Predictions of a model fitted to DFT (not simulated directly)

With ML-r2SCAN+rVV10, we obtain for bilayer NiHf$_{2}$ (remark: this method failed a lab check) a work of adhesion (W$_{ad}$) of 0.395 J/m^2. With ML-r2SCAN+rVV10, we obtain for bilayer RbBiV$_{2}$Se$_{6}$ (space group 148) (remark: this method failed a lab check) a work of adhesion (W$_{ad}$) of 0.308 J/m^2. Calculations on bilayer NbIrTe4 with ML-r2SCAN+rVV10 (remark: this method failed a lab check) yield a work of adhesion (W$_{ad}$) of 0.364 J/m^2. Calculations on bilayer ORhTe$_{4}$ with ML-r2SCAN+rVV10 (remark: this method failed a lab check) yield a work of adhesion (W$_{ad}$) of 0.509 J/m^2.